Neural-network predictions (not calculations):

Calculations on the Zr3Au/Cd2SeTe (001) interface with ML-r²SCAN with HSE06 band edges (remark: this method failed a lab check) yield a Schottky barrier to the conduction band of -0.10 eV. With ML-r²SCAN with HSE06 band edges, we obtain for Be5Au on Cd2SeTe(110) (remark: this method failed a lab check) a Schottky barrier to the conduction band of -0.30 eV. With ML-r²SCAN with HSE06 band edges, we obtain for the NbAl3/Ge (111) interface (remark: this method failed a lab check) a Schottky barrier to the conduction band of 0.59 eV. With ML-r²SCAN with HSE06 band edges, we obtain for Ti3Pt5 on diamond(111) (remark: this method failed a lab check) a Schottky barrier to the conduction band of 4.00 eV. With ML-r²SCAN with HSE06 band edges, we obtain for Sc5Pb3 on SiGe(110) (remark: this method failed a lab check) a Schottky barrier to the conduction band of 0.51 eV. Calculations on the Hf2Si/AlGaSb2 (001) interface with ML-r²SCAN with HSE06 band edges (remark: this method failed a lab check) yield a Schottky barrier to the conduction band of 0.50 eV. Calculations on the PtAl2/ZnO (10-10) interface with ML-r²SCAN with HSE06 band edges (remark: this method failed a lab check) yield a Schottky barrier to the conduction band of -0.25 eV. With ML-r²SCAN with HSE06 band edges, we obtain for the Y3Au2/Ge (111) interface (remark: this method failed a lab check) a Schottky barrier to the conduction band of 0.38 eV. Calculations on the V/GaN (000-1) interface with ML-r²SCAN with HSE06 band edges (remark: this method failed a lab check) yield a Schottky barrier to the conduction band of 0.65 eV. With ML-r²SCAN with HSE06 band edges, we obtain for the Ni2Si/N-terminated diamond (111) interface (remark: this method failed a lab check) a Schottky barrier to the conduction band of 0.95 eV. With ML-r²SCAN with HSE06 band edges, we obtain for W5Si3 on AlGaN2(0001) (remark: this method failed a lab check) a Schottky barrier to the conduction band of 1.66 eV. Calculations on the NbIr/3C-SiC (110) interface with ML-r²SCAN with HSE06 band edges (remark: this method failed a lab check) yield a Schottky barrier to the conduction band of 0.66 eV. Calculations on Zr2Ni on β-Ga2O3(100) with ML-r²SCAN with HSE06 band edges (remark: this method failed a lab check) yield a Schottky barrier to the conduction band of 0.09 eV. Calculations on PdZn on Cd2SeTe(110) with ML-r²SCAN with HSE06 band edges (remark: this method failed a lab check) yield a Schottky barrier to the conduction band of -0.06 eV. Calculations on the YRh2/InGaP2 (110) interface with ML-r²SCAN with HSE06 band edges (remark: this method failed a lab check) yield a Schottky barrier to the conduction band of 0.72 eV. With ML-r²SCAN with HSE06 band edges, we obtain for the Cu3Se2/InAs (001) interface (remark: this method failed a lab check) a Schottky barrier to the conduction band of -0.33 eV.